TiCuGe2 [P4/nmm] was studied in ML-r2SCAN, where its CIE L* equals 80.
tetragonal Zr-Rh-Ga compound ZrRh6Ga [P4/mmm, tetragonal] was studied in ML-r2SCAN, where its interband contribution to ε2 at 1.25 eV equals 54.
Within ML-r2SCAN, cubic aluminum gallium telluride Al5Ga3Te3 [Im-3, cubic] is found to have a V/N of 26 Å³ per atom.
Within ML-r2SCAN+D4, monoclinic SbHF2 [P21, monoclinic] is found to have a calculated density of 4.3 g/cm³.